Properties predicted by machine learning for known or invented materials (not simulated directly)

Crystal  Symmetry  Case  Theory  Remark  Result
Fm-3m BaO(100) on Cmcm SnSe(010)  -  -  ML-r2SCAN+rVV10 with HSE06 band edges  -  VBO (film − the substrate) -1.49 eV
amorphous Al0.8Tm0.2O1.5 on GaN  -  -  ML-r2SCAN with hybrid band edges  a learned potential made the glass; this method failed a lab check; 4f levels left out  conduction band offset (insulator relative to the semiconductor) 2.33 eV
amorphous Hf0.66Si0.12Zr0.11Al0.11O1.94  -  -  ML-r2SCAN+rVV10  a learned potential made the glass  energy of formation -3.57 eV atom⁻¹
SrHfBe2F10  Imm2  -  ML-DFT (r2SCAN)  -  ion-clamped dielectric constant 2.12
In0.125Ga0.875As0.1875P0.8125/AlP interface on GaP(110)  -  -  ML-HSE06 + SOC  this method failed a lab check  CBO (second layer − the first layer) -0.43 eV
film of hexagonal Zr2InN (0001) on orthorhombic GdGaO3 (001)  -  -  ML-r2SCAN+rVV10 with HSE06 band edges  this method failed a lab check; 4f levels left out  electron injection barrier 1.71 eV
crystalline Be on amorphous ZrO2  -  -  ML-DFT (r2SCAN)  a learned potential made the glass  work of separation W_sep without relaxation 2.25 J m-2
tetragonal V4Mo3Al(212) slab  P4/mmm, no. 123  -  ML-RPBE  -  RPBE adsorption energy of O -2.20 eV
YVO4 (110)/Mo (110) interface  -  -  ML-r2SCAN+rVV10 with HSE06 band edges  -  electron injection barrier 0.36 eV
NbCr2O3  C2/m  -  ML-DFT-PBEsol  -  estimated band gap Eg 0.00 eV
monoclinic CsAu2F7  C2/c, no. 15  fluorine-site sulfur  ML-hybrid DFT (HSE06)  further charges may be stable  transition level ε(−1/0) measured from the VBM 3.17 eV
orthorhombic rubidium manganese trichloride  Pnma, no. 62  -  ML-r2SCAN+U+rVV10 and HSE06  -  static dielectric constant κ 7.1
triclinic Bi7Ta3O18  P1, no. 1  hydrogen in an interstitial position  an ML model of the study of a defect (r2SCAN, against HSE06's band edges)  further charges may be stable  E_form (mid-gap Fermi level, growth conditions favoring the defect) 0.26 eV
AgNbSe3  R3c  -  ML-DFT-PBEsol  -  bulk elastic modulus 63 GPa
amorphous Ge0.87Y0.13Ox  -  -  an ML model of a learned potential  -  ρ 3.54 g cm⁻³
cubic Au (111)/Ti2Fe (101) (I4/mcm) interface  -  -  ML-r2SCAN+rVV10  this method failed a lab check  work of separation W_sep 3.73 J m-2
tetragonal AlV4Mo4Ru(103) slab  P4mm, no. 99  -  ML-DFT (r2SCAN)  -  electron work function 4.53 eV
HgZnTe (Hg content 43.75%)/HgMgTe (Hg content 56.25%) interface on CdTe(001)  -  -  ML-HSE06 + SOC  this method failed a lab check  VBO (first layer − the second layer) 0.31 eV
monoclinic RbMgInP2  P2/m, no. 10  temperature: 300  ML-DFT (r2SCAN)  -  direction-averaged phonon thermal conductivity of the isotopically pure crystal at 300 K from the Boltzmann transport equation with r2SCAN 3.13 W/m-K
orthorhombic WMo2Se6(010) slab  Cmcm, no. 63  -  an ML model of the study of adsorption in HSE06 (starting from r2SCAN's structures)  -  ΔE_H* (HSE06) 1.07 eV
orthorhombic MgIn2SiN4(110) slab  Pmn21, no. 31  -  ML-DFT (r2SCAN)  -  E_vac − E_VBM 4.88 eV
film of tetragonal IrO2 (100) on tetragonal Zn3P2 (001)  -  -  ML-r2SCAN+rVV10 with HSE06 band edges  this method failed a lab check  electron injection barrier 0.90 eV
rhombohedral ordered NaTa0.25Nb0.75O3  R3, no. 146  niobium vacancy, under the most favorable growth conditions for the defect  ML-r2SCAN with HSE06 band edges  further charges may be stable  ΔHf (EF = E_VBM + Eg/2) 4.99 eV
PtIn2/GaAs (100) contact  -  -  ML-DFT (r2SCAN)  -  interface energy per unit area 0.99 J m-2
monoclinic Sn2(VO4)2(SO4)  Cc, no. 9  -  ML-DFT (r2SCAN)  -  ΔHf -1.98 eV atom⁻¹
amorphous Si61P17Fe12B10 oxide  -  -  ML-r2SCAN+rVV10  a learned potential made the glass  energy of formation -2.74 eV atom⁻¹
tetragonal Ca6Zr3Al4Co2Ni3  P4/mmm, no. 123  -  ML-DFT (r2SCAN)  -  plasma energy 2.18 eV
rhombohedral BaMn2PtO6  R3, no. 146  -  ML-r2SCAN+U+rVV10  -  shear modulus μ 52 GPa
monoclinic neodymium zirconate  P21, no. 4  -  ML-DFT (r2SCAN)  -  electron effective mass m* 2.07 mₑ
monoclinic SrTaF7  P21/m, no. 11  tantalum-site niobium  ML-r2SCAN with HSE06 band edges  further charges may be stable  transition level ε(−1/0) measured from the VBM 6.67 eV
tetragonal Sr2ZnN2 (001) deposited on cubic SiGe (110), coincidence cell 2  -  -  ML-r2SCAN+rVV10 with HSE06 band edges  -  VBO (film − the substrate) -0.16 eV
monoclinic As2Se2S  C2/m, no. 12  -  ML-HSE06+D3  -  estimated band gap Eg 1.10 eV